| compound | space group | system | theory | remark | result |
|---|---|---|---|---|---|
| CrTe₈Se₇O₃₂ | P1, triclinic | - | ML-DFT (r2SCAN) | - | predicted energy gap 1.76 eV |
| Ga₂BaSi₂O₈ | P2₁/c, monoclinic | magnesium-for-gallium substitution, in the growth that favours it most | ML-r2SCAN with HSE06 band edges | further charges may be stable | defect formation energy at mid-gap 0.67 eV |
| Cr (110) on MgTiO₃ (0001) | - | - | ML-r2SCAN+rVV10 with HSE06 band edges | - | n-type SBH 0.70 eV |
| Si0.34375Ge0.65625/Si0.28125Ge0.71875 on Si0.59375Ge0.40625(001) | - | - | ML-HSE06 + SOC | this method failed a lab check | band offset CBM(Si₀.₂₈₁₂₅Ge₀.₇₁₈₇₅) − CBM(Si₀.₃₄₃₇₅Ge₀.₆₅₆₂₅) 0.02 eV |
| β-Al₁.₂₅In₀.₂₅Ga₀.₅O₃/β-(AlₓGa₁₋ₓ)₂O₃ (x = 0.75) heterostructure, coherently strained to (001)-oriented β-Ga₂O₃ | - | - | an ML model of a dielectric-dependent hybrid + SOC | this method failed a lab check | band offset CBM(β-Al₁.₅Ga₀.₅O₃) − CBM(β-Al₁.₂₅In₀.₂₅Ga₀.₅O₃) 0.60 eV |
| orthorhombic RuSb₂ (010) grown on cubic GaAs (110) | - | - | ML-r2SCAN+rVV10 | this method failed a lab check | interfacial work of separation 0.97 J m-2 |
| GaW on amorphous HfSiO4 | - | - | ML-DFT (r2SCAN) | a learned potential made the glass; this method failed a lab check | effective work function 4.33 eV |
| C2H5NaO6P2Ca | P21/c | - | ML-r2SCAN+rVV10 | - | formation energy per atom -1.66 eV/atom |
| WZr₁₀Sb₅ | I422, tetragonal | - | ML-DFT (r2SCAN) | - | bulk modulus B 124 GPa |
| MgSe₁₋ₓTeₓ (x = 0.75)/ZnₓMg₁₋ₓTe (x = 0.0625) heterostructure, coherently strained to (001)-oriented Zn₀.₀₆₂₅Mg₀.₉₃₇₅Te | - | - | ML-HSE06 + SOC | this method failed a lab check | band offset CBM(Zn₀.₀₆₂₅Mg₀.₉₃₇₅Te) − CBM(MgSe₀.₂₅Te₀.₇₅) 0.20 eV |
| Sn₃SrF₁₂ | C2, monoclinic | - | ML-hybrid DFT (HSE06) | - | electronic part of the relative permittivity (εel) 2.26 |
| amorphous Zr–Ba–B–O (16.4 at.% Zr, 11.7 at.% Ba, 10.9 at.% B and 60.9 at.% O) | - | - | ML-r2SCAN+rVV10 | a learned potential made the glass | ρ 4.71 g/cm3 |
| AlₓGa₁₋ₓN (x = 0.75)/In₀.₃₇₅Al₀.₁₈₇₅Ga₀.₄₃₇₅N heterostructure, coherently strained to (0001)-oriented GaN | - | - | ML-HSE06 + SOC | this method failed a lab check | band offset VBM(Al₀.₇₅Ga₀.₂₅N) − VBM(In₀.₃₇₅Al₀.₁₈₇₅Ga₀.₄₃₇₅N) -0.68 eV |
| tetragonal PrOBr (001)/cubic ZnTe (110) heterostructure, fit 2 | - | - | ML-r2SCAN+rVV10 with HSE06 band edges | 4f levels left out | band offset VBM(PrOBr) − VBM(ZnTe) -2.34 eV |
| amorphous SiO2/HfO2 with an oxide layer of 75% Ce and 25% Rb | - | - | ML-DFT (r2SCAN) | a learned potential made the glass; this method failed a lab check; the HfO2 is largely crystalline | change in threshold voltage -0.738 V |
| ordered FeCuI₃.₅Cl₀.₅ | F222, orthorhombic | - | ML-r2SCAN+U+rVV10 | - | effective hole mass 2.46 m_e |
| YCu₂/InGaAs₂ (001) metal-semiconductor junction | - | - | ML-r2SCAN with HSE06 band edges | this method failed a lab check | n-type SBH -0.36 eV |
| Cr₄LiN₅ | C2/m, monoclinic | - | ML-DFT (r2SCAN) | without LO-TO splitting | highest optical phonon frequency at Γ 656 cm⁻¹ |
| Ru₂HfAs (111) | P4/mmm, tetragonal | - | ML-DFT (r2SCAN) | - | E_ads(F) from r2SCAN -1.62 eV |
| amorphous Si–Ca–B–Al–O–N (19.3 at.% Si, 13.7 at.% Ca, 6 at.% B, 3.9 at.% Al, 37.8 at.% O and 19.5 at.% N) | - | - | ML-r2SCAN+rVV10 | a learned potential made the glass | formation energy E_f -2.43 eV/atom |
| In₀.₃₇₅Al₀.₅Ga₀.₁₂₅As₀.₁₈₇₅P₀.₈₁₂₅/GaAs₁₋ₓPₓ (x = 0.0625) heterostructure, coherently strained to (001)-oriented AlAs | - | - | ML-HSE06 + SOC | this method failed a lab check | band offset CBM(GaAs₀.₉₃₇₅P₀.₀₆₂₅) − CBM(In₀.₃₇₅Al₀.₅Ga₀.₁₂₅As₀.₁₈₇₅P₀.₈₁₂₅) -0.16 eV |
| YₓBi₁₋ₓInO₃ (x = 0.5)/CaSnO₃ heterostructure, coherently strained to (001)-oriented Ba₀.₅Pb₀.₅TiO₃ | - | - | an ML model of a dielectric-dependent hybrid + SOC | this method failed a lab check | band offset CBM(CaSnO₃) − CBM(Y₀.₅Bi₀.₅InO₃) -0.98 eV |
| AlRuMnV (211) | F4̄3m, cubic | - | ML-DFT (r2SCAN) | - | surface energy σ 2.49 J m-2 |
| amorphous Si–W–Y–O (16.7 at.% Si, 10.6 at.% W, 3 at.% Y and 69.7 at.% O) | - | - | ML-r2SCAN+rVV10 | a learned potential made the glass | modulus of elasticity 47.0 GPa |
| In0.125Al0.5Ga0.375Sb/AlSb on In0.125Al0.875Sb(001) | - | - | ML-HSE06 + SOC | this method failed a lab check | band offset VBM(In₀.₁₂₅Al₀.₅Ga₀.₃₇₅Sb) − VBM(AlSb) 0.24 eV |
| Sc2Zn3AuO6 | Cmmm | (010) surface | ML-DFT (r2SCAN) | - | surface energy σ 0.78 J m-2 |
| V3Cl7 | P21/m | - | ML-r2SCAN+U+rVV10 | - | shear modulus G 13.1 GPa |
| hexagonal Ti₂InN (0001) grown on orthorhombic Ni₂Si (101) | - | - | ML-r2SCAN+rVV10 | this method failed a lab check | interfacial work of separation 4.86 J m-2 |
| amorphous SnGeTeSe (atomic ratio Sn:Ge:Te:Se = 8:11:59:22) | - | - | ML-r2SCAN+rVV10 | a learned potential made the glass | formation energy E_f -0.02 eV/atom |
| Cu₃As | I4/mmm, tetragonal | - | ML-DFT (r2SCAN) | - | bulk modulus B 128 GPa |
| TiPa₂Sr₂Ba₄ | I4/mcm, tetragonal | - | ML-r2SCAN+rVV10 | - | predicted energy gap 0.00 eV |
| Cd₃Rb₄F₁₀ | I4/mmm, tetragonal | - | ML-DFT (r2SCAN) | - | effective hole mass 1.79 m_e |